Estimates, from a fitted model

ML-estimated lattice constant a [nm]
cubic Cs2IrBr6 (cesium iridium bromide) (Fm-3m, No. 225): 1.07
trigonal NaTmH4 (sodium thulium hydride) (P3121, No. 152): 0.563
tetragonal Ru0.92Ce0.08O2 (ruthenium cerium oxide) (P42/nmc, No. 137): 0.590
cubic MnCr2Se4 (Fd-3m, No. 227): 1.02
tetragonal KMoPbO6 (potassium molybdenum lead oxide) (P42nm, No. 102): 0.82
cubic Er3Sb4Au3 (I-43d, No. 220): 0.98
cubic Re-Rh compound Re0.41Rh0.59 (Fm-3m, No. 225): 0.315
cubic Sr2Pt3C (strontium platinum carbide) (P4332, No. 212): 0.66
Mn2.65Ni0.35In (P-43m): 0.628
tetragonal TmScSi (thulium scandium silicide) (I4/mmm, No. 139): 0.414
hexagonal SrHgSb (strontium mercury antimonide) (P63mc, No. 186): 0.479
cubic MgTe3 (magnesium telluride) (Pm-3m, No. 221): 0.567
InCl3 (R-3): 0.611
tetragonal Sr2NiO2Mn2S2 (I4/mmm, No. 139): 0.401
rhombohedral BaCo4S8 (barium cobalt sulfide) (R3m, No. 160): 0.84
hexagonal InBa3B3O9 (P63cm, No. 185): 0.96